A machine-learned model estimated all of the following values to approximate the stated functional; they are not calculations or measurements. Some random noise has been added.

As for H on the N sublattice and the C_B substitutional defect side by side in BN (P63/mmc) (remark: all defects neutral), the pair binding energy with estimated HSE06 comes out at 4.0 eV.
Estimated HSE06 puts the complex binding energy (sum of the two neutral formation energies minus that of the neutral pair) for Ta on the Te sublattice and Nb substituting for Te in adjacent positions in the monolayer MoTe2 lattice at 1.2 eV.
What does estimated HSE06 give for the pair stabilization energy (energy saved by combining two neutral defects into a neutral complex) of bulk hexagonal BN containing the Cu interstitial and the P-on-N substitution as nearest neighbours? 0.89 eV.
For a system consisting of Si on the O sublattice and a vacant O site side by side in La2O3 (P-3m1), the estimated HSE06 defect-pair binding energy (all species neutral, positive for attraction) is 2.7 eV.
Turning to a pair of adjacent defects in HfZrO4 (Pc) comprising interstitial Pd and N at a site normally held by O, the estimated HSE06 binding energy (cost of moving the two defects far apart, all species neutral) amounts to 4.3 eV.
According to estimated HSE06, the association energy (energy released on pairing, with all species neutral) for a single C interstitial and one Si atom in place of a host P atom side by side in InP equals about 1.1 eV.
For reference, the estimated HSE06 pair binding energy for interstitial F and an interstitial Na atom in adjacent positions in the C lattice (remark: all defects neutral) is 5.70 eV.
For Na substituting for Si with an extra Nb atom between lattice sites as its nearest neighbour in Si2N2O (Cmc21), the neutral-pair binding energy expected from estimated HSE06 is 8.02 eV.
In estimated HSE06, the neutral-state binding energy associated with monolayer WSe2 with an extra Ag atom on the monolayer sitting right next to an added S atom on top of the layer is 1.43 eV.
Applied to HfO2 (P21/c) with a single Al atom replacing Hf sitting right next to the Co interstitial, estimated HSE06 gives the neutral-pair binding energy (positive when the pair is more stable than its separate neutral parts) as 5.4 eV.
In this work, the binding energy (energy released when two neutral defects form a neutral pair) for As occupying one N site with the Zn interstitial as its nearest neighbour in GaN (P63mc) at the estimated HSE06 level is 1.2 eV.
Note that the estimated HSE06 defect-defect binding energy for diamond containing an interstitial Cl atom and the Ti_i defect as nearest neighbours (remark: all defects neutral) is 6.0 eV.
The pairing energy (isolated neutral defects minus neutral pair, positive if bound) for an interstitial Zn atom immediately neighbouring the La-on-Sc substitution in bixbyite Sc2O3, according to estimated HSE06, is 1.0 eV.
With exchange and correlation described by estimated HSE06, the defect-defect binding energy for substitutional Mg on the Ge site adjacent to substitutional Zr on the Ge site in GeO2 (P42/mnm) (remark: all defects neutral) is 0.83 eV.
Entry for a single F atom replacing S and substitutional Cl on the S site in adjacent positions in the WS2 (P63/mmc) lattice (remark: all defects neutral): estimated HSE06 binding energy = 0.7 eV.
We report the estimated HSE06 pairing energy (isolated neutral defects minus neutral pair, positive if bound) for the 1NN complex of Pd at an interstitial site with one Pt atom in an interstitial position in SrTiO3 (I4/mcm) as about 0.4 eV.
In estimated HSE06, the binding energy (energy released when two neutral defects form a neutral pair) associated with a pair of adjacent defects in AlAs comprising an extra F atom between lattice sites and the Pd_Al substitutional defect is 0.32 eV.
System: a defect pair in ZnO with an interstitial H atom next to a single Zn interstitial; functional: estimated HSE06; binding energy (energy released when two neutral defects form a neutral pair): 0.78 eV.
